All results below come from a machine-learned surrogate that estimates what the named method would give; none is a calculation or measurement. Some random noise has been added.

The value we adopt for the ML-predicted HSE06 pair binding energy (neutral charge states, negative if unbound) of AlAs (F-43m) containing substitutional Bi on the As site and substitutional Ca on the Al site as nearest neighbours is 0.0 eV.
The value we adopt for the ML-predicted r2SCAN work of separation (relaxed, with the impurity staying on whichever surface gives the lower energy) of a film of Rh(111) on rock salt-type TiN(001) with F at an areal density of 4.5 nm^-2 at the interface (remark: not checked against measurements) is 0.2 J/m².
With the ML-predicted HSE06 functional, the binding energy for the first-neighbour pair formed by the Zr vacancy and F substituting for O in HfZrO4 (remark: all defects neutral) works out to 5.0 eV.
For Hf on the Ge sublattice in the first coordination shell of a single Mg atom replacing Ge in SiGe, ordered as zinc blende (the real alloy is random), the complex binding energy (sum of the two neutral formation energies minus that of the neutral pair) at the ML-predicted HSE06 level of theory is 0.8 eV.
Note that the ML-predicted HSE06 neutral binding energy (referenced to the two isolated neutral defects, positive if pairing is favoured) for one Ta atom in an interstitial position and Zn occupying one Si site in adjacent positions in the silicon lattice is 1.98 eV.
The ML-predicted HSE06 data give the defect binding energy (pair and separate parts all uncharged, positive means bound) for Ni at an interstitial site with a single Ta interstitial as its nearest neighbour in 3C-SiC as about 1.6 eV.
For a system consisting of the Ni(001)/X2 oxyorthosilicate-type Y2SiO5(-111) stack with a sheet density of 7.9e14 B atoms per cm² between the layers (remark: this method failed a lab check: a work of adhesion's change between two substrates), the ML-predicted r2SCAN+rVV10 relaxed interfacial work of separation is 1.5 J/m2.
Based on ML-predicted r2SCAN+rVV10, the impurity-modified work of separation for the Li(110)/Nb-ended NbB2(0001) (aluminium diboride structure) junction incorporating S at 1.10 monolayer coverage (remark: this method has passed no lab check, and failed one on pairs that react) is estimated at 2.51 J/m².
